Neural-network predictions for possibly hypothetical materials (not simulated directly):

orthorhombic Nb<sub>3</sub>SiC (space group Cmcm, orthorhombic)
functional: ML-r²SCAN
B<sub>0</sub>: 230 GPa